Machine-learning estimates, not calculations

- SiC [F-43m], Re migration by the vacancy mechanism, 3C, on C's site, paired with a vacancy of C, charge -2: ML-r2SCAN migration barrier 4.21 eV
- baddeleyite-type hafnium oxide, As–Be defect pair (As_O–Be_Hf): estimated HSE06 (remark: shallow levels aren't counted) (+1/-1) thermodynamic transition level above the valence band edge 3.05 eV
- quartz (silica) [P3_221, no. 154], Sc–Zr defect pair (Sc_Si–Zr_Si): ML-HSE06 (remark: shallow levels aren't counted) (+1/0) thermodynamic transition level below the conduction band edge 7.14 eV